compound & symmetry & system & functional & remark & (0/+) CTL above the VBM [eV] \\
\hline
SnS2 & P21/c & S vacancy & ML-DFT-HSE06 & further charges may be stable & 0.71 \\